Surrogate-model predictions

| crystal | space group | system | functional | remark | result |
|---|---|---|---|---|---|
| m-zirconia | - | Mo-Si pair (Mo_Zr–Si_Zr) | ML-estimated HSE06 | - | association energy for Mo_Zr⁰ + Si_Zr⁰ → (Mo_Zr–Si_Zr)⁰ (energy released on pairing) 0.12 eV |
| Y₂O₃ (yttrium oxide) | Ia3̄ | interstitial Lu diffusion, bixbyite, q = +3 | ML-predicted r2SCAN | - | migration barrier 1.92 eV |
| h-boron nitride | P6₃/mmc | Be-Na pair (Be_B–Na_B) | ML-predicted HSE06 | shallow levels aren't counted | (2-/3-) defect level above the top of the valence band 4.17 eV |
| GaSb (gallium antimonide) | F4̄3m | diffusion of Ga-site Ni via Ga vacancies, zinc-blende, q = -2 | ML-estimated r2SCAN | - | migration barrier 1.68 eV |